ML estimates for materials that may not exist (not simulated directly).

When amorphous As12Si4Se75Te9 is calculated with ML-r²SCAN+D3 (remark: a learned potential made the glass), the predicted gap without tail states is 1.48 eV.